# Machine-learning estimates for known or invented materials (not calculations)

Compound & Symmetry & Functional & Result \\
\hline
In2SiSeS2 & P-1, triclinic & ML-r2SCAN+rVV10 & formation energy -0.56 eV atom⁻¹ \\
Co2K3H9 & P63/mmc, hexagonal & ML-r2SCAN & predicted VBM–CBM gap 1.89 eV \\
ZnIrCoHf(100) slab & F-43m, cubic & an ML model of the study of adsorption in HSE06+D4 (starting from r2SCAN's structures) & adsorption energy ΔE_H calculated with HSE06+D4 -1.01 eV \\
PdAg3YO4(001) slab & P4/nmm, tetragonal & ML-r2SCAN & surface energy γ 0.87 J m-2 \\